Properties predicted by machine learning for known or invented materials (not first-principles results)

Calculations on AcCeH2Te2 (P-6m2) with ML-r2SCAN meta-GGA yield an effective mass of conduction electrons within the a–b plane of 4.2 m_e. Calculations on Ba3NbN3Cl2 (#185) with ML-r2SCAN meta-GGA yield an effective mass of conduction electrons within the a–b plane of 1.49 m_e. With ML-r2SCAN+U+rVV10, we obtain for K3TiCl4F2 (#139) an effective mass of conduction electrons within the a–b plane of 15.0 m_e. Calculations on CsNaGdNbO5 (#129) with ML-r2SCAN meta-GGA yield an effective mass of conduction electrons within the a–b plane of 0.78 m_e. With ML-r2SCAN meta-GGA, we obtain for potassium hexafluorohafnate (#136) an effective mass of conduction electrons within the a–b plane of 0.64 m_e. Calculations on HgGe2S4 (#87) with ML-r2SCAN+rVV10 yield an effective mass of conduction electrons within the a–b plane of 0.57 m_e. With ML-r2SCAN meta-GGA, we obtain for GdYV2O8 (#147) an effective mass of conduction electrons within the a–b plane of 1.94 m_e. With ML-r2SCAN+rVV10, we obtain for K4ScCe3S8 (#166) an effective mass of conduction electrons within the a–b plane of 0.97 m_e.